Rough figures, taken from calculations and perturbed at random

monoclinic HfO₂ (P2₁/c), Sc_{Hf}-Sn_{Hf} associate by approximate HSE06 → association energy for (Sc_{Hf}-Sn_{Hf})′ from Sc_{Hf}′ + Sn_{Hf}× (> 0 is attractive) -0.4 eV
4H-SiC (P63mc), Mg on Si's site next to interstitial F by approximate HSE06 → association energy for neutral pair from neutral constituents (> 0 is attractive) 3.5 eV